Surrogate-model predictions

According to ML-r²SCAN+rVV10, Pmmn Ag3Sn(001) on P63/mmc AuSn(0001) has a work of separation (WoS) of 1.83 J m-2.

According to ML-r²SCAN+rVV10, a Ni (100) [Fm-3m]/LaZn5 (10-10) [P6/mmm] junction has a work of separation (WoS) of 3.62 J m-2.

According to ML-r²SCAN+rVV10, a Rh (100) [Fm-3m]/Hf (10-10) [P6_3/mmc] junction has a work of separation (WoS) of 6.19 J m-2.

At the ML-r²SCAN+rVV10 level, a PrNbO4 (22-1) [C2/c]/Si (111) [Fd-3m] junction shows a work of separation (WoS) of 1.73 J m-2.

According to ML-r²SCAN+rVV10, a Co2Si (001) [Pnma]/BaBiO3 (111) [C2/m] junction (remark: this method failed a lab check: work of separation) has a work of separation (WoS) of 2.99 J m-2.

At the ML-r²SCAN+rVV10 level, a GaF3 (10-14) [R-3c]/Ag2BaSnSe4 (001) [I222] junction shows a work of separation (WoS) of 0.96 J m-2.

According to ML-r²SCAN+rVV10, a ZrC (100) [Fm-3m]/BAs (110) [F-43m] junction (remark: this method failed a lab check: work of separation) has a work of separation (WoS) of 2.13 J m-2.

According to ML-r²SCAN+rVV10, a TiTe2 (0001) [P-3m1]/TiS3 (10-1) [P2_1/m] junction (remark: this method failed a lab check: work of separation) has a work of separation (WoS) of 0.3 J m-2.

According to ML-r²SCAN+rVV10, a V5Si3 (101) [I4/mcm]/YbIn (111) [Pm-3m] junction has a work of separation (WoS) of 2.84 J m-2.

According to ML-r²SCAN+rVV10, a Sb2Se3 (100) [Pnma]/BaTiO3 (110) [P4mm] junction has a work of separation (WoS) of 0.53 J m-2.

According to ML-r²SCAN+rVV10, a Ga (010) coating on GeO2 (110) (rutile type) (remark: this method failed a lab check: a work of adhesion's change between two substrates) has an interfacial cleavage energy of 1.51 J m-2.

According to ML-r²SCAN+rVV10, a TiTe2 (0001) [P-3m1]/TbMg (100) [Pm-3m] junction has a work of separation (WoS) of 2.06 J m-2.

At the ML-r²SCAN+rVV10 level, P63/mmc V2AlC(0001) on Pm-3m CsBr(100) (remark: this method failed a lab check: work of separation) shows a work of separation (WoS) of 0.85 J m-2.

At the ML-r²SCAN+rVV10 level, I4/mmm HfH2(101) on Pnma NiGe(011) shows a work of separation (WoS) of 2.05 J m-2.

According to ML-r²SCAN+rVV10, CoAl(110) on HfGeO4(112) (scheelite structure) (remark: this method failed a lab check: a work of adhesion's change between two substrates) has an interfacial cleavage energy of 2.21 J m-2.

According to ML-r²SCAN+rVV10, Re(0001) on ZrO2(110) (polar orthorhombic hafnia structure) (remark: this method failed a lab check: a work of adhesion's change between two substrates) has an interfacial cleavage energy of 1.89 J m-2.

At the ML-r²SCAN+rVV10 level, Pm-3m Cu3Au(100) on Fd-3m PrPt2(100) shows a work of separation (WoS) of 3.25 J m-2.

According to ML-r²SCAN+rVV10, a NiAl (110) [Pm-3m]/MoSe2 (0001) [P6_3/mmc] junction (remark: this method failed a lab check: work of separation) has a work of separation (WoS) of 0.64 J m-2.

At the ML-r²SCAN+rVV10 level, NiAl(110) on AlN(11−20) (wurtzite structure) (remark: this method failed its lab check) shows an interfacial cleavage energy of 1.72 J m-2.

At the ML-r²SCAN+rVV10 level, F-43m ZnSe(110) on Cmcm TlI(111) shows a work of separation (WoS) of 0.43 J m-2.

According to ML-r²SCAN+rVV10, a NiSb2 (010) [Pnnm]/Ta3S2 (010) [Aem2] junction has a work of separation (WoS) of 0.41 J m-2.

According to ML-r²SCAN+rVV10, Fd-3m LaRh2(110) on Pm-3m ScPd3(110) has a work of separation (WoS) of 3.86 J m-2.

According to ML-r²SCAN+rVV10, Pm-3n Nb3Au(100) on I-4 ZnIn2Se4(100) (remark: this method failed a lab check: work of separation) has a work of separation (WoS) of 2.3 J m-2.

According to ML-r²SCAN+rVV10, a Sr3Sn2O7 (100) [Cmcm]/NaInSe2 (10-14) [R-3m] junction has a work of separation (WoS) of 0.98 J m-2.